Machine-learning estimates, not calculations

With ML-predicted r2SCAN, we obtain for interstitial silver diffusion in Si2N2O (space group Cmc21) (orthorhombic, charge +2) a migration barrier of 0.7 eV. With ML-r2SCAN, we obtain for interstitial Pd in the +2 charge state in ZrO2 (space group P42/nmc) (tetragonal) an energy barrier for diffusion (excluding formation) of 2.19 eV.